Predictions of a model fitted to DFT for possibly hypothetical materials.

Task: estimate the ML-r²SCAN+D4 result for CoMnCr4S8 (F-43m).
Answer: modulus of rigidity (G) 39.9 GPa